Surrogate-model predictions for possibly hypothetical materials

ML-HSE06 + SOC gives In0.6875Ga0.3125As0.75P0.25/GaAs0.5Sb0.5 on InAs(001) (remark: this method failed a lab check) a hole barrier from the first layer into the second of -0.38 eV.

ML-r2SCAN on a learned potential's paths gives N vacancy (V(N)) diffusion in tetragonal Cr2Ti7Si2N10 (#139) (path: the easiest) a migration barrier of 2.23 eV.

ML-DFT (r2SCAN) predicts that a (331)-oriented cubic AlRuLa2 surface (#225) has a surface energy of 0.75 J/m².

ML-DFT (r2SCAN) gives a (0001)-oriented trigonal Au14Cr27Sb10 surface (#147) a surface energy of 0.67 J/m².